Neural-network predictions for known or invented materials (not calculations)

Within ML-r2SCAN+rVV10, monolayer TiS3/Ta2Se is found to have a unrelaxed work of separation of 0.4 J/m².
a-(La2O3)0.257(Nb2O5)0.213(HfO2)0.309(ZrO2)0.221 was studied in ML-r2SCAN meta-GGA (remark: a learned potential made the glass), where its static dielectric constant equals 23.
Na2InP2S7 in No. 12 was studied in ML-r2SCAN and r2SCAN+rVV10, where its electronic permittivity equals 4.5.
GeAsSe(001) [Pnna] on a Sm2O2S(01-11) [P-3m1] substrate was studied in ML-r2SCAN+rVV10 (remark: this method failed a lab check), where its work of separation equals 0.4 J/m².
amorphous HfO2 with a Pt3Ga metal gate was studied in ML-r2SCAN meta-GGA (remark: a learned potential made the glass), where its unrelaxed work of separation equals 1.4 J/m².
Hf2Tl2GaAg3Te2S6 in No. 12 was studied in ML-r2SCAN meta-GGA, where its mean lattice thermal conductivity with one isotope of each element at 300 K by the Boltzmann equation in r2SCAN equals 0.5 W/(m K).
Within ML-r2SCAN meta-GGA, amorphous Sn58Sb42 (remark: a learned potential made the glass) is found to have a static dielectric constant of 30.
amorphous B46Al32Ca22 oxynitride with 33% N was studied in ML-r2SCAN meta-GGA (remark: a learned potential made the glass), where its static dielectric constant equals 8.
a SrGaTaO5(010) slab in No. 15 was studied in ML-r2SCAN meta-GGA, where its ionization energy equals 6.4 eV.
CdSe(10-10) contacted by YPt2 was studied in ML-r2SCAN with HSE06 band edges (remark: this method failed a lab check), where its electron barrier equals -0.3 eV.
Ba3Ga3Si2Cl3O10 in No. 63 was studied in ML-r2SCAN+rVV10, averaged at 300 K, where its mean hole mass equals 8 mₑ.
monolayer WSi2N4/Rh(110) was studied in ML-r2SCAN+rVV10, where its unrelaxed work of separation equals 0.8 J/m².
Interstitial Li (Li_i) in YBiO3 in No. 161 was studied in an ML model of the study of a defect (r2SCAN, against HSE06's band edges) (remark: further charges may be stable), where its defect's formation energy in mid-gap, under the growth that favours it equals 1.2 eV.
a Pu5AsS4(001) slab in No. 87 was studied in ML-r2SCAN meta-GGA, where its work function equals 2.7 eV.
Within ML-r2SCAN, quasi-harmonic to first order, Ba3Ir2Si4 in C2/m is found to have a mean linear thermal expansion at 300 K by r2SCAN of 11 10⁻⁶/K.
GdScO3(100) [Pnma] covered by LaSn3(110) [Pm-3m] was studied in ML-r2SCAN+rVV10 with HSE06 band edges (remark: this method failed a lab check; 4f levels left out), where its electron barrier equals 2.3 eV.